Ba3U2N6 [C2/m, #12] | ML-r2SCAN | electronic dielectric permittivity εel (r2SCAN meta-GGA): 7.41
Na3Tl5Sb2Cl16 [P6_3, #173] | ML-HSE06 | electronic dielectric constant: 3.52
Al4AsP3 [I-4m2, #119] | ML-r2SCAN | electronic dielectric permittivity εel (r2SCAN meta-GGA): 7.55
SrCrTeO6 [P-31c, #163] | ML-r2SCAN and HSE06 | electronic dielectric constant: 3.65
Rb8Mg7HgF24 [Pm-3m, #221] | ML-r2SCAN0 | electronic dielectric constant: 2.04
BaCaVF7 [P2_1/c, #14] | ML-r2SCAN+U and HSE06 | electronic dielectric constant: 2.28
Li4PaTa3S12 [I4/m, #87] | ML-r2SCAN | electronic dielectric permittivity εel (r2SCAN meta-GGA): 7.60
SnAl4S7 [Pmn2_1, #31] | ML-r2SCAN | electronic dielectric constant: 4.80
SrS3O9 [P2_1, #4] | ML-HSE06 | electronic dielectric constant: 2.38
TbBO3 [C2/c] | ML-HSE06, on the structure from r2SCANh | ion-clamped dielectric constant from the HSE06 hybrid functional: 3.32
Pb2SnVO6 [C2/c] | ML-HSE06, on the structure from r2SCAN+U | ion-clamped dielectric constant from the HSE06 hybrid functional: 5.19
K3P3O6(BO3)2 [P-1] | ML-r2SCAN | electronic dielectric constant: 2.30
Zn3AlPS3 [Amm2, #38] | ML-r2SCAN | electronic dielectric permittivity εel (r2SCAN meta-GGA): 5.85
Na3Ta3S2OF12 [P4/mbm, #127] | ML-r2SCANh | electronic dielectric constant: 2.40
KBrCl4 [P2/m, #10] | ML-HSE06 | electronic dielectric constant: 3.37
Li4V3NbO12 [R3] | ML-HSE06 | electronic dielectric constant: 4.50